Estimated by a model fitted to DFT

α-SnO (P4/nmm), Na on Sn's site next to interstitial F
functional: ML-estimated HSE
binding energy (Na_Sn^{-} + F_i^{-} → (Na_Sn–F_i)^{2-}, positive if bound): 0.29 eV

HfSiO4 (I4_1/amd), Lu-Hf pair (Lu_Hf–Hf_i)
functional: ML-predicted HSE
binding energy (Lu_Hf^{-} + Hf_i^{0} → (Lu_Hf–Hf_i)^{-}, positive if bound): 0.55 eV

diamond cubic Si (Fd-3m), In on Si's site next to O on Si's site
functional: ML-estimated HSE
binding energy (In_Si^{-} + O_Si^{2+} → (In_Si–O_Si)^{+}, positive if bound): 2.22 eV

monoclinic HfO2 (P2_1/c), Ta-W pair (Ta_Hf–W_Hf)
functional: ML-predicted HSE
binding energy (neutral defects, positive if bound): 0.11 eV